A fitted model's guesses for materials that may not exist (not simulated directly)

Zr2(CN2)N2 [Immm], (010) surface; ML-r2SCAN; surface energy γ: 0.83 J/m2
aluminum silicon hafnium oxynitride glass (Al0.48Si0.28Hf0.24O1.461N0.199); ML-r²SCAN with HSE06's shift (remark: a learned potential made the glass; this method failed a lab check); estimated optical band gap (Tauc): 5.11 eV